## Y2TiPd9 [P4/mmm]
ML-SCAN results
ΔEf: -0.8 eV/atom